Values estimated by a neural network for materials that may not exist (not calculations):

ML-RPBE run on Bi₂Se₃ (0001) surface [R-3m, #166] finished: E_ads of CO (RPBE) = 0.03 eV
ML-DFT (r2SCAN) run on crystalline TiN on amorphous Al2O3 with 4.5 O/nm² between them (remark: a learned potential made the glass; this method failed a lab check) finished: WF_eff = 5.42 eV
ML-HSE06 + spin-orbit coupling run on Zn₀.₃₁₂₅Cd₀.₂₅Mg₀.₄₃₇₅S/InGaAs (In fraction 0.1875) heterojunction on GaP(001) (remark: this method failed a lab check) finished: valence band offset E_v(first layer) − E_v(second layer) = -2.07 eV
ML-DFT (r2SCAN) run on ZnAg₂La [C2/c, #15], neutral lanthanum-site vacancy (V_La), La-rich regime finished: formation energy E_f = 2.69 eV
ML-DFT (r2SCAN) run on AlLa₃O₆ (21-31) surface [R-3, #148] finished: E_vac − E_VBM = 4.58 eV
ML-hybrid DFT (HSE06) run on amorphous tellurium yttrium oxynitride (Y/(Te+Y) = 0.05, N/(N+O) = 0.19) (remark: a learned potential made the glass) finished: predicted band gap E_g including band-tail states = 2.87 eV
ML-r2SCAN+rVV10 with HSE06 band edges run on Cu(001) coating on ZrO₂(001) (baddeleyite type) finished: n-type barrier height = 1.20 eV
ML-r2SCAN+rVV10 run on La(111) coating on rock salt-structured NaF(110) (remark: this method failed a lab check) finished: separation work = 0.80 J/m2
ML-r2SCAN+rVV10 run on In₃Cs₂FrAs₆S₂₁ [P-1, #2] finished: hole mass = 5.0 mₑ
ML-DFT (r2SCAN) run on TiScSbO₆ [Pnc2, #30] finished: conduction-band effective mass = 1.77 mₑ
ML-DFT (r2SCAN) run on Hf₄Fe₃CoLa₈Si₄N₁₂ [P-42m, #111] finished: predicted electronic band gap = 0.00 eV
ML-r2SCAN+rVV10 with HSE06 band edges run on Ni(111) coating on TiO2-terminated cubic perovskite-structured BaTiO₃(001) finished: n-type barrier height = 0.14 eV